These calculated values have been blurred a little, so none is exact.

Next is a pair made of aluminum on the hafnium site and a copper interstitial in monoclinic hafnium oxide, where approximate r2SCAN puts the binding energy (positive if they attract) (Al_Hf(-1) + Cu_i(-1) → Al_Hf–Cu_i(-2)) at 0.0 eV.
Result for sulfur substituted for arsenic at the interface of In0.5Al0.5As grown on In0.5Ga0.5As(001) (1.44 × 10¹⁴ atoms per square centimeter), approximate r2SCAN level, partition energy (inside In0.5Al0.5As less inside In0.5Ga0.5As): 0.21 eV.
The short answer is that the approximate r2SCAN transition level above valence band (+2/0) for a pair made of carbon on the silicon site and a vacant oxygen site in low quartz (silica) (remark: C_Si–v_O(+2) may not be converged; C_Si–v_O(0) may not be converged; C_Si–v_O(0) has rearranged away from the named sites) is 2.87 eV.
The approximate r2SCAN+rVV10 number for the work of separation of P-31m CaSb2O6(10-11) on Cmcm TlI(010) is 0.50 J/m².
The approximate r2SCAN+rVV10 with HSE06 band edges hole barrier from the lower sheet into the upper for a vertical In2Se3-oct/InSe heterostructure of monolayers (remark: this method failed a lab check: barrier for holes) is 0.8 eV.
The table lists the approximate r2SCAN+rVV10 unrelaxed work of separation for monolayer Bi2Se3 on Ru(10-11) (remark: the sheet didn't stay whole) as about 3.62 J/m².
The entry for P63/mmc CuScO2(11-20) on Fd-3m Ge(100) records the approximate r2SCAN+rVV10 work of separation as 0.69 J/m².
Modelling a pair made of silicon on the lanthanum site and a vacant oxygen site in hexagonal lanthanum oxide (P-3m1, trigonal) with approximate r2SCAN, one finds that the metastable transition level above valence band (+1/0) is about 3.65 eV.
The entry for P63/mmc AlTi4N3(0001) on F-43m SiGe(110) (remark: this method failed a lab check: a barrier's change between two metals on one substrate) records the approximate r2SCAN+rVV10 with HSE06 band edges electron barrier as about 0.8 eV.
For reference, the approximate r2SCAN segregation energy (from the interior of In0.5Ga0.5P) for O_As or O_P at the In0.5Ga0.5P/GaAs(001) interface (1.56 × 10¹⁴ atoms per square centimeter) is -0.06 eV.
Next is Be on Al's site next to Ca on Al's site in wurtzite AlN (P63mc) (remark: the host may rearrange around Be_Al–Ca_Al(+1)), where approximate HSE06 puts the binding energy (positive if they attract) (Be_Al(0) + Ca_Al(+1) → Be_Al–Ca_Al(+1)) at about 0.57 eV.
The entry for amorphous Hf0.9Be0.1O1.9 on GaN (remark: a learned potential made the glass) records the approximate r2SCAN with hybrid band edges hole barrier as 1.48 eV.
If you need the migration barrier (in all three dimensions) for the nickel–vacancy pair moving on the gold sublattice in gold (Au) (remark: 2 of the search's elastic bands or relaxations gave no result, which could hide a lower path), approximate r2SCAN gives 0.7 eV.
